{"formula": "Na2Se(110) [Fm-3m] on top of BN(110) [F-43m]", "xc": "ML-r2SCAN+rVV10 with HSE06 band edges", "valence band offset (Na2Se relative to BN) [eV]": 1.10}
{"formula": "Cu3In2V", "sg": "Cmcm", "xc": "ML-DFT-r2SCAN", "plasma frequency [eV]": 2.79}
{"formula": "C", "sg": "P63/mmc", "case": "single sulfur impurity atom", "xc": "ML-r2SCAN+rVV10", "enthalpy of dissolution of the solute from its elemental form [eV]": 4.54}
{"formula": "SrCeCu2O4", "sg": "C2", "xc": "ML-r2SCAN+U and HSE06", "ε(0)": 13.7}